Estimates for ideal, clean interfaces

surrogate r2SCAN+rVV10 run on fcc Ag (111)/C49 ZrSi2 (001) junction finished: interfacial work of separation = 1.99 J m-2
surrogate r2SCAN+rVV10 run on tetragonal GeO2 (100)/orthorhombic LaOS (201) junction finished: interfacial work of separation = 0.94 J m-2
surrogate r2SCAN+rVV10 run on orthorhombic ScSi (010)/tetragonal Sn (110) junction finished: interfacial work of separation = 1.65 J m-2
surrogate r2SCAN+rVV10 run on Im-3m Nb(100) on Cmce Ga(111) finished: interfacial work of separation = 3.64 J m-2
surrogate r2SCAN+rVV10 run on γ′-Cu3Al (001)/orthorhombic SrCaGe (001) junction (remark: this method failed a lab check: work of separation) finished: interfacial work of separation = 1.83 J m-2
surrogate r2SCAN+rVV10 run on Fm-3m LaS(100) on P-3m1 HfS2(0001) (remark: this method failed a lab check: work of separation) finished: interfacial work of separation = 1.23 J m-2
surrogate r2SCAN+rVV10 run on cubic TaN (100)/rhombohedral KLaO2 (0001) junction (remark: this method failed a lab check: work of separation) finished: interfacial work of separation = 0.29 J m-2
surrogate r2SCAN+rVV10 run on cubic LaH2 (110)/tetragonal Ba2ZrO4 (001) junction (remark: this method failed a lab check: work of separation) finished: interfacial work of separation = 0.66 J m-2
surrogate r2SCAN+rVV10 run on cubic ZrRh3 (110)/cubic Cu3Au (100) junction finished: interfacial work of separation = 3.63 J m-2
surrogate r2SCAN+rVV10 run on Cmcm TaB(010) on P63/mmc C(0001) finished: interfacial work of separation = 1.72 J m-2
surrogate r2SCAN+rVV10 run on cubic La2O3 (110)/orthorhombic BaMgF4 (010) junction finished: interfacial work of separation = 1.24 J m-2
surrogate r2SCAN+rVV10 run on P2/c ScNbO4(010) on Fm-3m KI(100) finished: interfacial work of separation = 0.6 J m-2
surrogate r2SCAN+rVV10 run on body-centered tetragonal In (001)/CsCl-type SmRh (100) junction finished: interfacial work of separation = 2.89 J m-2
surrogate r2SCAN+rVV10 run on hexagonal Hf5Si3 (10-10)/cubic Ge (100) junction (remark: this method failed a lab check: work of separation) finished: interfacial work of separation = 2.82 J m-2
surrogate r2SCAN+rVV10 run on cubic BaTe (100)/rhombohedral NiTiO3 (10-11) junction finished: interfacial work of separation = 0.93 J m-2
surrogate r2SCAN+rVV10 run on hexagonal CuS (0001)/rhombohedral RbNdS2 (0001) junction (remark: this method failed a lab check: work of separation) finished: interfacial work of separation = 0.41 J m-2
surrogate r2SCAN+rVV10 run on Pnma PbCl2(101) on R-3m KYS2(10-14) finished: interfacial work of separation = 0.56 J m-2
surrogate r2SCAN+rVV10 run on cubic CsBr (110)/tetragonal AgGaS2 (101) junction finished: interfacial work of separation = 0.39 J m-2
surrogate r2SCAN+rVV10 run on Fm-3m TiN(100) on Immm Rb2PtS2(011) (remark: this method failed a lab check: work of separation) finished: interfacial work of separation = 0.48 J m-2
surrogate r2SCAN+rVV10 run on rutile-type IrO2 (110) with a Ti (0001) overlayer (remark: this method has passed no lab check, and failed one on pairs that react) finished: interfacial work of separation = 6.88 J m-2
surrogate r2SCAN+rVV10 run on P63/mmc Cr2AlC(10-10) on P63/mmc LaSeF(10-10) (remark: this method failed a lab check: work of separation) finished: interfacial work of separation = 0.45 J m-2
surrogate r2SCAN+rVV10 run on cubic SrHg (100)/cubic Li2S (110) junction (remark: this method failed a lab check: work of separation) finished: interfacial work of separation = 0.83 J m-2
surrogate r2SCAN+rVV10 run on Pm-3m Ti3AlC(110) on P63/mmc Ru2B3(10-10) finished: interfacial work of separation = 5.58 J m-2
surrogate r2SCAN+rVV10 run on cubic YSb (100)/rhombohedral Ti8C5 (01-12) junction finished: interfacial work of separation = 2.03 J m-2
surrogate r2SCAN+rVV10 run on P-3m1 ZrTe2(0001) on Cmc21 Ge2ON2(010) (remark: this method failed a lab check: work of separation) finished: interfacial work of separation = 0.31 J m-2
surrogate r2SCAN+rVV10 run on cubic SrTl (110)/cubic Rb2Se (110) junction (remark: this method failed a lab check: work of separation) finished: interfacial work of separation = 0.75 J m-2
surrogate r2SCAN+rVV10 run on cubic TiRu (110)/fcc Au (110) junction finished: interfacial work of separation = 3.37 J m-2
surrogate r2SCAN+rVV10 run on trirutile Bi2MgO6 (110)/cubic TlBr (110) junction finished: interfacial work of separation = 0.78 J m-2
surrogate r2SCAN+rVV10 run on Cmcm CaTi2O4(001) on P6/mmm YB2(10-11) finished: interfacial work of separation = 1.67 J m-2
surrogate r2SCAN+rVV10 run on tetragonal CuAl2 (110)/tetragonal AgLaOS (001) junction (remark: this method failed a lab check: work of separation) finished: interfacial work of separation = 1.86 J m-2
surrogate r2SCAN+rVV10 run on cubic TiRu (111)/tetragonal SnO (001) junction (remark: this method failed a lab check: work of separation) finished: interfacial work of separation = 1.98 J m-2
surrogate r2SCAN+rVV10 run on P63/mmc GaSe(0001) on F-43m TbNiSb(100) finished: interfacial work of separation = 0.61 J m-2